Estimates for ideal, clean interfaces

Formula & Functional & Remark & Result \\
\hline
Ba3SnO (100)/YNi2 (100) & estimated r²SCAN+rVV10 & - & work of interfacial separation 1.9 J m-2 \\
Sn (100)/AgTcO4 (101) & estimated r²SCAN+rVV10 & this method failed a lab check: work of separation & work of interfacial separation 0.8 J m-2 \\
Au (110)/Zr3AlN (001) & estimated r²SCAN+rVV10 & - & work of interfacial separation 3.6 J m-2 \\
P (010)/Ga4GeO8 (20-1) & estimated r²SCAN+rVV10 & - & work of interfacial separation 0.3 J m-2 \\
BiO2 (111)/Cs2TeBr6 (111) & estimated r²SCAN+rVV10 & - & work of interfacial separation 0.3 J m-2 \\
PtSn (10-11)/TaSi2 (10-10) & estimated r²SCAN+rVV10 & - & work of interfacial separation 3.4 J m-2 \\
V3B2 (100)/Cu2ZnGeS4 (001) & estimated r²SCAN+rVV10 & this method failed a lab check: work of separation & work of interfacial separation 3.1 J m-2 \\
Sn (100)/AlF3 (10-11) & estimated r²SCAN+rVV10 & this method failed a lab check: work of separation & work of interfacial separation 0.3 J m-2 \\
SiTe2 (0001)/Ag (111) & estimated r²SCAN+rVV10 & - & work of interfacial separation 1.2 J m-2 \\
Ir (110)/AuSn4 (110) & estimated r²SCAN+rVV10 & - & work of interfacial separation 3.5 J m-2 \\
NiBr2 (0001)/AlPO4 (0001) & estimated r²SCAN+rVV10 & - & work of interfacial separation 0.2 J m-2 \\
Pbcm TlF(001) on Pm-3m KMgH3(110) & estimated r²SCAN+rVV10 & - & work of interfacial separation 0.8 J m-2 \\
Bi4O7 (010)/LaNbO4 (22-1) & estimated r²SCAN+rVV10 & - & work of interfacial separation 0.9 J m-2 \\
TmTl (100)/ScNiSb (100) & estimated r²SCAN+rVV10 & this method failed a lab check: work of separation & work of interfacial separation 2.4 J m-2 \\
Fd-3m MgCu2(110) on I4/mmm Sr4As2O(001) & estimated r²SCAN+rVV10 & this method failed a lab check: work of separation & work of interfacial separation 1.5 J m-2 \\
AuSn (10-11)/KO (010) & estimated r²SCAN+rVV10 & this method failed a lab check: work of separation & work of interfacial separation 0.6 J m-2 \\
Ga (010)–C-terminated WC (0001) (tungsten carbide type) interface & estimated r²SCAN+rVV10 & this method has passed no lab check, and failed one on pairs that react & work of separation (WoS) 3.6 J m-2 \\
Bi(0001) on TiC(001) (rock salt structure) & estimated r²SCAN+rVV10 & this method has passed no lab check, and failed one on pairs that react & work of separation (WoS) 0.6 J m-2 \\
R32 Ni3Se2(01-12) on Fm-3m Ag(100) & estimated r²SCAN+rVV10 & - & work of interfacial separation 0.9 J m-2 \\
MoP2 (111)/ScB2 (11-20) & estimated r²SCAN+rVV10 & - & work of interfacial separation 3 J m-2 \\
P4/mbm Ta3B2(110) on I4/mcm Ta2Ni(110) & estimated r²SCAN+rVV10 & - & work of interfacial separation 5.5 J m-2 \\
ZrC (100)/GaAs (110) & estimated r²SCAN+rVV10 & this method failed a lab check: work of separation & work of interfacial separation 1.3 J m-2 \\
hexagonal CdS (10-10)/CaBr2 (010) & estimated r²SCAN+rVV10 & - & work of interfacial separation 0.6 J m-2 \\
BaAl2O4 (0001)/NaI (100) & estimated r²SCAN+rVV10 & - & work of interfacial separation 0.7 J m-2 \\